Learned estimates of DFT results for real and hypothetical materials:

Calculations on Ti4PtP [Pm] with ML-DFT (PBEsol) yield an estimated band gap of 0.00 eV.
With ML-DFT (r2SCAN), we obtain for Nb15Te4Ir2W18 [C2/m] an estimated band gap of 0.00 eV.
Calculations on Mg3Si2Se6 [P-31c] with ML-r²SCAN+rVV10 yield an estimated band gap of 2.61 eV.
With ML-DFT (r2SCAN), we obtain for Sr3Pd2Cu [Pnma] an estimated band gap of 0.00 eV.
With ML-r²SCAN+rVV10, we obtain for Lu2CI2 [P-3c1] an estimated band gap of 0.65 eV.
Calculations on TiMn3Zn8Sn4 [R3m] with ML-DFT (r2SCAN) yield an estimated band gap of 0.00 eV.
With ML-DFT (r2SCAN), we obtain for Ac2Mg2Be2Zn2O9 [Pmn21] an estimated band gap of 3.22 eV.
With ML-DFT (r2SCAN), we obtain for Tl4PbGe2S6 [C2] an estimated band gap of 1.62 eV.
With ML-DFT (r2SCAN), we obtain for Ir16ZnSi15 [Cm] an estimated band gap of 0.00 eV.
With ML-DFT (r2SCAN), we obtain for Sm3Au2Hf7 [R-3m] (remark: 4f levels left out) an estimated band gap of 0.00 eV.
Calculations on RbNa2P [Fm-3m] with ML-LAK yield an estimated band gap of 1.88 eV.
With ML-DFT (r2SCAN), we obtain for TaPt5Si [P4/mmm] an estimated band gap of 0.00 eV.
With ML-r²SCAN+rVV10, we obtain for SrY15Ni3Te10Se3 [P-3m1] an estimated band gap of 0.00 eV.
Calculations on Tl2ZnI4 [Pnma] with ML-r²SCAN+rVV10 yield an estimated band gap of 3.07 eV.
Calculations on La3Cu7Ni6 [Pbcm] with ML-r²SCAN+rVV10 yield an estimated band gap of 0.00 eV.
Calculations on SnTe3 [P-421m] with ML-r²SCAN+rVV10 yield an estimated band gap of 0.00 eV.
With ML-DFT (r2SCAN), we obtain for Zr3Ti2Fe4Si5Ag [R-3m] an estimated band gap of 0.00 eV.
Calculations on LaZn2Bi2 [Cmcm] with ML-r²SCAN+rVV10 yield an estimated band gap of 0.00 eV.
Calculations on GaSnGeAu3 [P3m1] with ML-DFT (r2SCAN) yield an estimated band gap of 0.00 eV.
With ML-DFT (r2SCAN), we obtain for LaScPd2 [P4/mmm] an estimated band gap of 0.00 eV.
Calculations on NaLiPa2O2F8 [P-3m1] with ML-r²SCANh yield an estimated band gap of 5.13 eV.
With ML-DFT (r2SCAN), we obtain for Li2AlTa2VO10 [I4/m] an estimated band gap of 2.49 eV.
With ML-r²SCAN+rVV10, we obtain for Ba3Ge2SbTe9Au3 [P21/m] an estimated band gap of 0.28 eV.
Calculations on MnNiPt6 [Fd-3m] with ML-DFT (r2SCAN) yield an estimated band gap of 0.00 eV.